Estimated by a model fitted to DFT

When cubic MgPd (110)/tetragonal Ti5Si4 (001) is calculated with surrogate r²SCAN+rVV10, the work of separation is 2.4 J/m². When I4/mcm Ta2Si(101) on Pnma SnSe(100) is calculated with surrogate r²SCAN+rVV10 (remark: this method failed a lab check: work of separation), the work of separation is 1.8 J/m².